* Na2Zn2SiS5 [P21]: ML-DFT-r2SCAN electronic contribution to the dielectric constant 4.2
* orthorhombic Sr2Zn2O4Te [Pnma]: ML-DFT-HSE06 electronic contribution to the dielectric constant 4.4
* trigonal CsTiIO6 [P312]: ML-DFT-HSE06 electronic contribution to the dielectric constant 3.1
* Si2SeS3 [Cm]: ML-r2SCAN and r2SCAN+rVV10 electronic contribution to the dielectric constant 4.1
* monoclinic calcium iodate [P21/c]: ML-DFT-HSE06 electronic contribution to the dielectric constant 3.3
* TlAlP2 [R3]: ML-DFT-HSE06 electronic contribution to the dielectric constant 10
* triclinic Mg6Ta10Zn4Cu5O40 [P-1]: ML-DFT-HSE06 electronic contribution to the dielectric constant 4.1
* rhombohedral RhSb3Te6 [R-3m]: ML-r2SCAN and r2SCAN+rVV10 electronic contribution to the dielectric constant 32
* tetragonal ordered Ba0.8Ca0.2Te [I4/mmm]: ML-r2SCAN and r2SCAN+rVV10 electronic contribution to the dielectric constant 5.5
* trigonal barium zinc vanadium sulfide Ba3ZnV2S9 [P-3m1]: ML-r2SCANh electronic contribution to the dielectric constant 12
* triclinic K10Mn4FeC2F27 [P-1]: ML-HSE06, on the structure from r2SCAN+U electronic contribution to the dielectric constant 2.0
* LiGaSi2 [Imm2]: ML-DFT-HSE06 electronic contribution to the dielectric constant 14